Estimated by a model fitted to DFT

{"formula": "cubic ZrO₂(110)/orthorhombic OsP₂(001) interface", "xc": "ML-predicted r2SCAN+rVV10", "work of separation W_sep [J m⁻²]": 1.5}
{"formula": "cubic RuAl(100)/orthorhombic BiTi₈O₇(010) interface", "xc": "ML-predicted r2SCAN+rVV10", "work of separation W_sep [J m⁻²]": 4.39}
{"formula": "P213 RhSi(100) on I41/amd Mo2N(001)", "xc": "ML-predicted r2SCAN+rVV10", "work of separation W_sep [J m⁻²]": 2.89}
{"formula": "tetragonal NbRu(111)/monoclinic Ni₃Sn₄(100) interface", "xc": "ML-predicted r2SCAN+rVV10", "work of separation W_sep [J m⁻²]": 4.03}
{"formula": "B32 LiGa(111)/hexagonal AuSn(101̄0) interface", "xc": "ML-predicted r2SCAN+rVV10", "work of separation W_sep [J m⁻²]": 1.42}
{"formula": "orthorhombic YGe(001)/orthorhombic ZrSi(111) interface", "xc": "ML-predicted r2SCAN+rVV10", "work of separation W_sep [J m⁻²]": 1.86}
{"formula": "α-W(110)/cubic perovskite RbGeI₃(110) interface", "xc": "ML-predicted r2SCAN+rVV10", "remark": "this method failed a lab check: work of separation", "work of separation W_sep [J m⁻²]": 1.45}
{"formula": "rhombohedral Ba₃Nb₂O₈(0001)/columbite-type CaNb₂O₆(100) interface", "xc": "ML-predicted r2SCAN+rVV10", "work of separation W_sep [J m⁻²]": 1.46}
{"formula": "hexagonal YB₂(101̄1)/hexagonal InGaO₃(0001) interface", "xc": "ML-predicted r2SCAN+rVV10", "remark": "this method failed a lab check: work of separation", "work of separation W_sep [J m⁻²]": 2.55}
{"formula": "orthorhombic PdSi(011)/hexagonal SrPd₅(101̄0) interface", "xc": "ML-predicted r2SCAN+rVV10", "work of separation W_sep [J m⁻²]": 3.64}
{"formula": "cubic TiIr₃(111)/orthorhombic OsAs₂(010) interface", "xc": "ML-predicted r2SCAN+rVV10", "remark": "this method failed a lab check: work of separation", "work of separation W_sep [J m⁻²]": 3.32}
{"formula": "F-43m CdSe(111)A on P63/mmc BN(0001)", "xc": "ML-predicted r2SCAN+rVV10", "work of separation W_sep [J m⁻²]": 0.24}